# Neural-network predictions (not first-principles results)

With ML-r²SCAN, we obtain for YSc5Ru4 in P4/mmm, no. 123 an estimated bandgap of 0.00 eV.